Output of a DFT surrogate for known or invented materials (not first-principles results).

ML-r²SCAN+rVV10 run on NaNdSe2 (R-3m, No. 166) finished: κ_L (avg., isotopically pure, 300 K, r2SCAN-BTE) = 3.3 W m-1 K-1
ML-r2SCAN run on Gd2Si2TePbO11 (P-1, No. 2), at 300 K finished: lattice thermal conductivity κ_l in the absence of isotopic disorder = 1.99 W m-1 K-1
ML-r²SCAN+rVV10 run on InO (R-3) finished: κ_L (avg., isotopically pure, 300 K, r2SCAN-BTE) = 17.1 W m-1 K-1
ML-r2SCAN run on Nd2NiGeO6 (P21/c), at 300 K finished: lattice thermal conductivity κ_l in the absence of isotopic disorder = 6.1 W m-1 K-1